Predictions of a model fitted to DFT for materials that may not exist (not simulated directly):

ZnBeTe2 (space group I-42d) (300 K) was studied in ML-r²SCAN+rVV10, where its monoisotopic lattice thermal conductivity equals 18.6 W m-1 K-1.
The Ge_P defect in cadmium diphosphide (space group I4122) was studied in ML-hybrid DFT (HSE06) (remark: further charges may be stable), where its charge-state transition level (0/-1) referenced to the VBM equals 0.33 eV.
The V_Ni^{×} defect in ZrNi3 (space group Pm-3m) (μ_Ni at the Ni-rich limit) was studied in ML-DFT (r2SCAN), where its formation energy equals 1.47 eV.
B4(TeO3)2(TeO4)H6 (space group Cc) was studied in ML-DFT (r2SCAN), where its mh equals 4.6 m0.